Surrogate-model predictions

## hafnium zirconium oxide (HfZrO4) (Pc), Sc_Hf-Li_Zr pair, ordered alloy structure
surrogate HSE06 results
E_b (n-type limit, E_F = E_c, positive if bound): -0.37 eV

## gallium nitride (GaN), gallium-vacancy-assisted migration of gallium-site strontium, 4- charge state
ML-predicted r2SCAN results
migration barrier: 2.58 eV

## 4H-SiC (P6_3mc), N_i-Sc_Si pair
surrogate HSE06 results
remark: shallow levels aren't counted
(+/0) charge transition level above the VBM: 0.62 eV

## HfSiO4 (I41/amd), S migration by the interstitial mechanism, zircon-type, charge 0
ML-HSE06 results
migration barrier: 0.55 eV

## rutile SnO2, Ga_Sn-C_Sn pair
surrogate HSE06 results
remark: shallow levels aren't counted
(0/-) charge transition level above the VBM: 1.28 eV

## cubic ZnS, F_i-Si_S pair
estimated HSE06 results
E_b (neutral defects, positive if bound): 1.67 eV

## cubic diamond (C), Ti_C-Si_C pair
ML-HSE06 results
remark: shallow levels aren't counted
(+/0) charge transition level below the CBM: 3.32 eV

## rhombohedral LiTaO3, diffusion of interstitial nitrogen, 1- charge state
surrogate r2SCAN results
migration barrier: 1.08 eV

## Cu2O (Pn-3m), In on Cu's site next to Mg on Cu's site
surrogate HSE06 results
E_b ((In_Cu-Mg_Cu)^+ formed from In_Cu^0 + Mg_Cu^+, positive if bound): 0.25 eV

## monoclinic HfO2 (P21/c), interstitial F next to interstitial N
ML-predicted HSE06 results
remark: shallow levels aren't counted
(0/2-) charge transition level below the CBM: 2.73 eV

## magnesium oxide (MgO), diffusion of interstitial silver, neutral charge state
estimated r2SCAN results
migration barrier: 0.37 eV

## beta-Ga2O3, H_i-Be_i pair
estimated HSE06 results
E_b (Fermi level at the host's own trapped hole's level, positive if bound): -0.6 eV

## indium phosphide (InP), C_P-B_In pair
ML-HSE06 results
remark: shallow levels aren't counted
(2+/-) charge transition level above the VBM: 0.04 eV

## monoclinic ZrO2, diffusion of interstitial chromium, neutral charge state
ML-HSE06 results
migration barrier: 2.46 eV

## ZrSiO4 (I4_1/amd), N_i-B_Si pair
ML-predicted HSE06 results
E_b ((B_Si-N_i)^+ formed from B_Si^- + N_i^2+, positive if bound): 2.53 eV

## aluminum nitride (AlN), Al_i-Si_Al pair
ML-predicted HSE06 results
remark: shallow levels aren't counted
(2+/0) charge transition level above the VBM: 4.24 eV

## zinc-blende AlAs (F-43m), Be on Al's site next to Hf on Al's site
ML-estimated HSE06 results
E_b ((Be_Al-Hf_Al)^0 formed from Be_Al^- + Hf_Al^+, positive if bound): 0.42 eV

## zinc-blende GaAs (F-43m), Si on As's site next to interstitial K
surrogate HSE06 results
E_b ((Si_As-K_i)^0 formed from Si_As^- + K_i^+, positive if bound): 0.39 eV

## zinc oxide (ZnO), Fe_i-Sn_Zn pair
surrogate HSE06 results
E_b ((Sn_Zn-Fe_i)^2+ formed from Sn_Zn^+ + Fe_i^+, positive if bound): -0.08 eV

## rutile (TiO2), Mg_Ti-Cl_O pair
ML-estimated HSE06 results
E_b ((Cl_O-Mg_Ti)^+ formed from Cl_O^3+ + Mg_Ti^2-, positive if bound): 0.65 eV

## cubic Sc2O3, Li_i-Si_O pair
ML-predicted HSE06 results
remark: shallow levels aren't counted
(7+/5+) charge transition level above the VBM: 1.9 eV

## indium gallium zinc oxide (InGaZnO4) (P2/m), Si_O-I_O pair, ordered alloy structure
ML-predicted HSE06 results
remark: shallow levels aren't counted
(+/0) charge transition level above the VBM: 2.32 eV

## beta-Si3N4 (P6_3/m), C_i-C_N pair
ML-predicted HSE06 results
E_b ((C_N-C_i)^- formed from C_N^- + C_i^0, positive if bound): 1.42 eV

## cubic Y2O3 (Ia-3), Cd on Y's site next to Fe on Y's site
estimated HSE06 results
remark: shallow levels aren't counted
(+/0) charge transition level below the CBM: 4.76 eV

## rock salt TaC, carbon-vacancy-assisted migration of carbon-site zirconium
ML-predicted r2SCAN results
migration barrier: 4.24 eV

## rutile GeO2 (P4_2/mnm), W_Ge-As_Ge pair
estimated HSE06 results
E_b ((As_Ge-W_Ge)^3+ formed from As_Ge^+ + W_Ge^2+, positive if bound): -0.6 eV

## orthorhombic Si2N2O, diffusion of interstitial rhenium, 2+ charge state
ML-estimated r2SCAN results
migration barrier: 0.85 eV

## hexagonal La2O3, Y_La-P_La pair
ML-HSE06 results
remark: shallow levels aren't counted
(3-/4-) charge transition level above the VBM: 5.09 eV

## zinc blende SiGe (F-43m), Sc_Ge-As_Si pair, ordered alloy structure
ML-estimated HSE06 results
E_b (neutral defects, positive if bound): 1.9 eV

## α-Al2O3, Y_Al-Sn_Al pair
ML-HSE06 results
remark: shallow levels aren't counted
(-/2-) charge transition level above the VBM: 8.04 eV

## h-BN (P6_3/mmc), Na_i-Zr_B pair
estimated HSE06 results
E_b ((Zr_B-Na_i)^+ formed from Zr_B^0 + Na_i^+, positive if bound): 1.05 eV

## wurtzite BeO (P6_3mc), Se_O-F_O pair
ML-HSE06 results
remark: shallow levels aren't counted
(2+/+) charge transition level above the VBM: 1.27 eV